However they are worded, all statements below give machine-learned estimates of the named method's results, not calculations or measurements. Some random noise has been added.

ML-DFT-r2SCAN impurity-modified work of separation for an overlayer of Au(111) on IrO2(110) (rutile structure) with Mg at 10.8 atoms per nm² at the buried interface (remark: not checked against measurements): about 2.6 J/m^2.
For Se substituting for Si in the interfacial region of ScAg/Si(110) (remark: an idealized interface), the bulk-to-interface segregation energy expected from ML-DFT-r2SCAN is -3.9 eV.
Property: segregation energy (dopant energy at the best interface site minus that inside the semiconductor); system: the Te_Ge substitutional defect where Pb (fcc) meets Ge(001) (remark: an idealized interface); ML-DFT-r2SCAN value: -2.4 eV.
Our ML-DFT-r2SCAN estimate of the relaxed work of adhesion for Bi(0001) deposited over 7.6 atoms/nm² of H on GaN(10-10) (wurtzite structure) (remark: not checked against measurements) is 0.03 J/m^2.
For an interface holding C at an areal density of 10.7 nm^-2 between CuZn(110) and La2O3(0001) (A-type sesquioxide structure) (remark: not checked against measurements), ML-DFT-r2SCAN gives the impurity-modified work of separation as 0.3 J/m^2.
